Surrogate-model predictions

## wurtzite zinc(II) oxide, sodium–magnesium defect pair (Naᵢ–Mg(Zn))
ML-predicted DFT-HSE06 results
pair binding energy (positive = bound) for (Mg(Zn)–Naᵢ)¹⁺ from Mg(Zn)⁰ + Naᵢ¹⁺: 0 eV

## Al2O3 (space group C2/m), Cu migration by the interstitial mechanism, θ-phase, charge +2
surrogate DFT-r2SCAN results
migration barrier: 0.32 eV

## monoclinic HfO2 (space group P21/c), Ti on Hf's site next to interstitial H
ML-estimated DFT-HSE06 results
remark: shallow levels aren't counted
(2−/3−) defect level above the top of the valence band: 5.58 eV

## rhombohedral lanthanum aluminum oxide (space group No. 167), zinc–manganese defect pair (ZnAl–MnAl)
ML-predicted DFT-HSE06 results
remark: shallow levels aren't counted
(2−/3−) defect level below the bottom of the conduction band: 0.31 eV

## alpha-stannous oxide (space group No. 129), scandium–lutetium defect pair (ScSn–LuSn)
estimated DFT-HSE06 results
remark: shallow levels aren't counted
(0/2−) defect level above the top of the valence band: 0.53 eV

## hexagonal gallium(III) nitride, manganese–carbon defect pair (Mnᵢ–C(Ga))
ML-predicted DFT-HSE06 results
remark: shallow levels aren't counted
(2+/1+) defect level above the top of the valence band: 2.16 eV

## bixbyite indium sesquioxide (space group No. 206), titanium–silicon defect pair (TiIn–SiIn)
ML-predicted DFT-HSE06 results
pair binding energy (positive = bound) for neutral pair from neutral constituents: -0.03 eV

## beta-silicon nitride (space group No. 176), tin–tin defect pair (SnSi–SnSi)
ML-predicted DFT-HSE06 results
remark: shallow levels aren't counted
(0/2−) defect level above the top of the valence band: 4.11 eV

## cubic zinc(II) sulfide (space group No. 216), diffusion of interstitial gallium, zinc-blende, q=+3
surrogate DFT-r2SCAN results
migration barrier: 1.34 eV

## baddeleyite (zirconium oxide), manganese–fluorine defect pair (Mnᵢ–Fᵢ)
ML-DFT-HSE06 results
pair binding energy (positive = bound) for n-type limit, EF = Ec: 0.12 eV

## monoclinic ordered Hf₀.₅Zr₀.₅O₂ (space group No. 7), nitrogen–scandium defect pair (Nᵢ–Sc(Hf)), alloy in an ordered configuration
ML-DFT-HSE06 results
remark: shallow levels aren't counted
(0/2−) defect level above the top of the valence band: 2.81 eV

## zinc blende gallium(III) arsenide (space group No. 216), sodium–aluminum defect pair (Naᵢ–Al(Ga))
surrogate DFT-HSE06 results
pair binding energy (positive = bound) for (Al(Ga)–Naᵢ)¹⁺ from Al(Ga)⁰ + Naᵢ¹⁺: -0.02 eV

## zinc-blende GaP (space group F-43m), Se on P's site next to interstitial H
ML-DFT-HSE06 results
remark: shallow levels aren't counted
(2+/0) defect level above the top of the valence band: 0.66 eV

## wurtzite aluminum nitride, oxygen–strontium defect pair (Oᵢ–Sr(Al))
ML-predicted DFT-HSE06 results
pair binding energy (positive = bound) for (Sr(Al)–Oᵢ)⁰ from Sr(Al)⁰ + Oᵢ⁰: 1.06 eV

## 3C-SiC (space group F-43m), As on C's site next to Ge on C's site
surrogate DFT-HSE06 results
remark: shallow levels aren't counted
(2+/1+) defect level above the top of the valence band: 0.1 eV

## Nb (space group Im-3m), B migration by the interstitial mechanism, bcc
surrogate DFT-r2SCAN results
migration barrier: 0.91 eV

## diamond (carbon), tellurium–phosphorus defect pair (TeC–PC)
ML-estimated DFT-HSE06 results
remark: shallow levels aren't counted
(3+/2+) defect level above the top of the valence band: 1.53 eV

## cubic germanium (space group No. 227), Va(Ge)-mediated Si(Ge) diffusion, diamond-cubic, q=-2
ML-predicted DFT-r2SCAN results
migration barrier: 1.19 eV

## c-silicon, chromium–platinum defect pair (Crᵢ–Pt(Si))
estimated DFT-HSE06 results
pair binding energy (positive = bound) for EF = Ev + Eg/2: 1.05 eV

## cuprite dicopper oxide, nitrogen–germanium defect pair (NO–GeCu)
ML-DFT-HSE06 results
pair binding energy (positive = bound) for neutral pair from neutral constituents: 2.05 eV

## cubic zinc telluride (space group No. 216), diffusion of interstitial hafnium, zinc-blende, q=+1
ML-estimated DFT-r2SCAN results
migration barrier: 1.66 eV

## monoclinic IGZO (space group No. 10), sodium–hafnium defect pair (NaGa–HfIn), alloy in an ordered configuration
ML-estimated DFT-HSE06 results
remark: shallow levels aren't counted
(0/1−) defect level above the top of the valence band: 0.75 eV

## orthorhombic yttrium trifluoride (space group No. 62), diffusion of interstitial bromine, orthorhombic, q=-1
estimated DFT-r2SCAN results
migration barrier: 0.79 eV

## zinc blende ZnSe (space group No. 216), hydrogen–chromium defect pair (Hᵢ–Crᵢ)
surrogate DFT-HSE06 results
remark: shallow levels aren't counted
(3+/2+) defect level below the bottom of the conduction band: 2.36 eV